Estimates for ideal, clean interfaces

crystal & theory & remark & work of separation [J/m2] \\
\hline
delafossite PtCoO2(0001)/trigonal SiO2(10-10) stack & ML-r²SCAN+rVV10 & this method failed a lab check: work of separation & 3.9 \\
cubic HoTl(110)/CsCl-type HoHg(111) stack & ML-r²SCAN+rVV10 & - & 2 \\